ML-r²SCAN predicts that MoCu₃La₂Sb₄ (P-4m2, No. 115) has an ε″ (interband, 1.5 eV) of 22.0.
ML-r²SCAN predicts that Ba3Ag2Al7 (R-3m) has an ε″ (interband, 1.5 eV) of 26.2.
ML-r²SCAN gives Zn3PtN4 (Immm) an ε″ (interband, 1.5 eV) of 9.0.
ML-r²SCAN gives Rh₈Ru₈Tc₇Ta (Pmma, No. 51) an ε″ (interband, 1.5 eV) of 54.3.